Within ML-DFT (r2SCAN), Zr4TiAg (space group Cmmm, No. 65) is found to have a cohesive energy of 5.00 eV/atom.
MgSc18Cu2Au15 (space group P1, No. 1) was studied in ML-DFT (r2SCAN), where its cohesive energy equals 4.47 eV/atom.
Ca3Ag4In2 (space group C2/m, No. 12) was studied in ML-DFT (r2SCAN), where its cohesive energy equals 2.85 eV/atom.
Within ML-DFT (r2SCAN), SrGe (space group Cmcm, No. 63) is found to have a cohesive energy of 3.56 eV/atom.
Within ML-r2SCAN+rVV10, RbTlSiTe3 (space group Cmcm, No. 63) is found to have a cohesive energy of 3.09 eV/atom.
GaOH (space group R-3m, No. 166) was studied in ML-r2SCAN+rVV10, where its cohesive energy equals 3.85 eV/atom.
Within ML-DFT (r2SCAN), CaMgZr2N4 (space group Cmcm, No. 63) is found to have a cohesive energy of 5.89 eV/atom.
LiTe (space group Fm-3m, No. 225) was studied in ML-r2SCAN+rVV10, where its cohesive energy equals 2.78 eV/atom.
Within ML-DFT (r2SCAN), Mn5Al (space group P4/mmm, No. 123) is found to have a cohesive energy of 3.37 eV/atom.
Sr(SeH)F (space group C2/m, No. 12) was studied in ML-r2SCAN+rVV10, where its cohesive energy equals 4.16 eV/atom.
Within ML-DFT (r2SCAN), BaPb3Bi2Nb2O12 (space group P42nm, No. 102) is found to have a cohesive energy of 5.14 eV/atom.
Within ML-r2SCAN+rVV10, CeSiOF6 (space group P21, No. 4) is found to have a cohesive energy of 5.64 eV/atom.
Within ML-DFT (r2SCAN), Ba8CrCd4Bi3O24 (space group I-4m2, No. 119) is found to have a cohesive energy of 4.49 eV/atom.
Within ML-DFT (r2SCAN), Ba6Mn3Ag3OsRh (space group P21/c, No. 14) is found to have a cohesive energy of 3.25 eV/atom.
Ba2Sn3GeO2 (space group P63/mmc) was studied in ML-DFT (r2SCAN), where its cohesive energy equals 4.31 eV/atom.
TiMo2C2 (space group Cmcm) was studied in ML-DFT (r2SCAN), where its cohesive energy equals 6.73 eV/atom.